Estimates, from a fitted model

# ML-estimated Young modulus [GPa]; ML-estimated total thermal conductivity [W/(m K)]
B2Ti0.7Zr0.3 is 554 96
CoSn2Mn2 is 130 4.23
AlBa3C is 29 0.90
Co2Tb2Si2Ge is 170 13.1
TiSrTe3 is 43 0.51
LiAl2 is 69 70
Os0.38Fe0.62 is 390 44.6
Rh5La (P6/mmm, #191) is 190 22.7